AlF3 (11-20) [R-3c] with a Ru (0001) [P6_3/mmc] overlayer; ML-r2SCAN+rVV10 (remark: this method failed a lab check); ideal work of separation: 0.59 J/m2